Machine-learning estimates, not calculations

ML-estimated r2SCAN+rVV10 gives SnF3(100) grown on LiAlGe(110) a work of separation of 1.39 J/m².

ML-estimated r2SCAN+rVV10 gives YPt2(111) grown on TiB2(0001) a work of separation of 5.58 J/m².

ML-estimated r2SCAN+rVV10 gives Ti3Al(0001) grown on CoSi2(111) a work of separation of 3.99 J/m².

ML-estimated r2SCAN+rVV10 gives Gd3NbO7(010) grown on HfO2(010) (Pbca) a work of separation of 2.19 J/m².